Estimated by a model fitted to DFT

| Crystal | Symmetry | System | Theory | Binding energy (positive if they attract) (Fermi level at the host's own trapped hole's level) [eV] |
|---|---|---|---|---|
| monoclinic HfO2 | P21/c | Nb_Hf-Mn_i complex | ML-predicted HSE06 | -1.22 |